Surrogate-model predictions

polar orthorhombic HfO2 [Pca21], Na_Hf-V_O complex / surrogate HSE06 / energy released by the reaction Na_Hf(-3) + v_O(-2) → Na_Hf–v_O(-5) -0.43 eV
4H-SiC [P63mc], nearest-neighbour configuration of the Al_Si substitutional defect and substitutional Bi on the C site / surrogate HSE06 / pair binding energy at total charge +2 1.38 eV
anatase TiO2, complex of Ga at a Ti site and a Fe interstitial / ML-predicted HSE06 / fixed-charge binding energy (q = +2) 0.63 eV
germanium, Ni at an interstitial site and a single Li interstitial side by side / ML-HSE06 / E_B (neutral) 0.11 eV